Task: estimate the ML-DFT-r2SCAN result for CrSb2Cu (#225).
Answer: shear modulus 25 GPa

Task: estimate the ML-DFT-PBEsol result for ZrBe6F3 (#139).
Answer: shear modulus 55 GPa

Task: estimate the ML-r2SCAN+rVV10 result for amorphous Ge15Se58Te27 (remark: a learned potential made the glass).
Answer: gravimetric density 4.7 g/cm³

Q: What does ML-r2SCAN+U give for PdNiF5 (C2/c) (remark: without LO-TO splitting)?
A: The ω_max(Γ) is 585 cm^-1.

Q: What does ML-DFT-r2SCAN give for amorphous Si0.59Al0.41OxNy (N/(N+O) = 0.37) (remark: a learned potential made the glass)?
A: The predicted band gap including tail states is 3.5 eV.

Task: estimate the ML model of a learned potential result for amorphous Si78Y22 oxynitride with 37% N.
Answer: specific mass 3.3 g/cm³

Task: estimate the ML-DFT-r2SCAN result for Ca3Mn2CuTe3 (Cm) (at 300 K).
Answer: lattice thermal conductivity κ_pure of isotopically pure material 1.5 W m-1 K-1

Q: What does ML-r2SCAN+rVV10 give for P6422 TaSi2(10-11) on Fm-3m Rb2S(111) (remark: this method failed a lab check)?
A: The work of separation is 0.6 J/m2.